Compound & Symmetry & System & Theory & Result \\
\hline
(201) HfGeTe$_3$ surface & Pnma, #62 & from the bulk band edges & ML-DFT (r2SCAN) & ionisation energy 4.80 eV \\
β-Ga$_2$O$_3$(001)/Ca$_5$Au$_2$ interface & - & - & ML-DFT (r2SCAN) & interfacial energy per unit area (γ$_{int}$) -3.61 J/m² \\